ML-DFT (r2SCAN) gives rhombohedral Ba2MnZn3F12 (R-3m) an effective mass (holes) of 13.5 m0.
ML-DFT (r2SCAN) gives amorphous Si93Ta7 oxynitride with 12% N (remark: a learned potential made the glass) a formation energy E_f of -2.63 eV/atom.
ML-r2SCAN+rVV10 with HSE06 band edges predicts that the trigonal MgCl2(0001)/cubic Rb2O(110) interface has a valence band lineup (MgCl2 measured from Rb2O) of -5.70 eV.
ML-r2SCAN+rVV10 predicts that the tetragonal TiAl(001)/tetragonal Ca4Sb2O(001) interface (remark: this method failed a lab check) has a work of separation of 1.62 J/m^2.
ML-DFT (r2SCAN) gives a dilute Sn solute in Nb (Im-3m) an impurity solution energy relative to its pure element of -0.80 eV.
ML-DFT (r2SCAN) gives the (10-10) surface of HfTaAl3In3 (P-6m2) a workfunction of 4.15 eV.
ML-r2SCAN+rVV10 predicts that K(110) on MgTiO3(10−14) (ilmenite structure) (remark: this method failed a lab check) has a work of separation of 0.62 J/m^2.
ML-r2SCAN+rVV10 gives cubic Na5In7Te6P4 (Ia-3) an isotope-pure κph at T = 300 K, averaged over directions (BTE, r2SCAN) of 0.58 W m⁻¹ K⁻¹.